Crystal	Symmetry	Functional	Result
orthorhombic HfVB₃(001) surface	Cmcm	ML-r2SCAN	work function 3.91 eV
PdGa/InAlP₂(001) interface	-	ML-r2SCAN	interface energy 0.90 J/m²